ML estimates for known or invented materials (not calculations):

Calculations on MgHg3 (P63/mmc) with ML-r2SCAN yield a reflectance at a wavelength of 450 nm of 80.2 %.
Calculations on Sr4Sn8IrPd4Ru3 (P4/nmm) with ML-r2SCAN yield a reflectance at a wavelength of 450 nm of 42.3 %.
With ML-r2SCAN, we obtain for Mg3Mn5 (Cmcm) a reflectance at a wavelength of 450 nm of 55.0 %.
Calculations on PdAuAl (Cmcm) with ML-r2SCAN yield a reflectance at a wavelength of 450 nm of 43.0 %.
Calculations on Zr4Pd5Au (C2/m) with ML-r2SCAN yield a reflectance at a wavelength of 450 nm of 43.8 %.
Calculations on Ag3Au2Zn (Cmmm) with ML-r2SCAN yield a reflectance at a wavelength of 450 nm of 65.5 %.
With ML-r2SCAN, we obtain for PdPt2AgAu (C2/m) a reflectance at a wavelength of 450 nm of 59.8 %.
With ML-r2SCAN, we obtain for CaSrHf2 (P4/mmm) a reflectance at a wavelength of 450 nm of 50.6 %.
With ML-r2SCAN, we obtain for Ni3IrGa2 (P2/m) a reflectance at a wavelength of 450 nm of 51.1 %.
Calculations on Hf2Pd9Sn (P4/mmm) with ML-r2SCAN yield a reflectance at a wavelength of 450 nm of 60.4 %.
With ML-r2SCAN, we obtain for Mo2Co6P3 (Pmmn) a reflectance at a wavelength of 450 nm of 55.1 %.
With ML-r2SCAN, we obtain for GaFe2Sn2B (P4/mmm) a reflectance at a wavelength of 450 nm of 53.5 %.
Calculations on LaNi2CuGa4 (R-3m) with ML-r2SCAN yield a reflectance at a wavelength of 450 nm of 46.2 %.
Calculations on Ta2CuGe (R3m) with ML-r2SCAN+rVV10 yield a reflectance at a wavelength of 450 nm of 47.5 %.
With ML-r2SCAN, we obtain for La2Sc4Ag3 (Pnma) a reflectance at a wavelength of 450 nm of 50.4 %.
With ML-r2SCAN, we obtain for ScPdTi2 (P4/mmm) a reflectance at a wavelength of 450 nm of 46.9 %.
With ML-r2SCAN, we obtain for Nb4AlC2 (P-1) a reflectance at a wavelength of 450 nm of 49.2 %.
With ML-r2SCAN, we obtain for Ta3NiW7Au5 (P4/mmm) a reflectance at a wavelength of 450 nm of 54.3 %.
Calculations on Gd3Sn2Ge3As2Rh5 (Pnma) with ML-r2SCAN yield a reflectance at a wavelength of 450 nm of 46.0 %.
Calculations on Ce2Zn17 (R-3m) with ML-r2SCAN yield a reflectance at a wavelength of 450 nm of 62.1 %.
With ML-r2SCAN, we obtain for Th6Mn23 (Fm-3m) a reflectance at a wavelength of 450 nm of 55.2 %.
Calculations on Hf2Cu2Al (P4/mbm) with ML-r2SCAN yield a reflectance at a wavelength of 450 nm of 52.3 %.
Calculations on LaRuAl11 (C2/m) with ML-r2SCAN yield a reflectance at a wavelength of 450 nm of 67.1 %.
Calculations on Sc2RuCa3 (P4/mmm) with ML-r2SCAN yield a reflectance at a wavelength of 450 nm of 44.5 %.
With ML-r2SCAN, we obtain for Sc8C3OS4 (R-3m) a reflectance at a wavelength of 450 nm of 31.9 %.
With ML-r2SCAN, we obtain for Be5Al5Co2 (F-43m) a reflectance at a wavelength of 450 nm of 55.2 %.
With ML-r2SCAN, we obtain for Ca2NiSn3 (Fmmm) a reflectance at a wavelength of 450 nm of 44.5 %.
Calculations on Mg3Cu4Si4 (Immm) with ML-r2SCAN yield a reflectance at a wavelength of 450 nm of 51.6 %.
Calculations on Cu2Ag5Zn4 (C2/m) with ML-r2SCAN yield a reflectance at a wavelength of 450 nm of 63.3 %.
With ML-r2SCAN, we obtain for Y3CCl3 (I4132) a reflectance at a wavelength of 450 nm of 19.0 %.
With ML-r2SCAN, we obtain for SrNiSnAs (Cmcm) a reflectance at a wavelength of 450 nm of 43.4 %.
With ML-r2SCAN, we obtain for Ir2SiO6 (P4222) a reflectance at a wavelength of 450 nm of 16.5 %.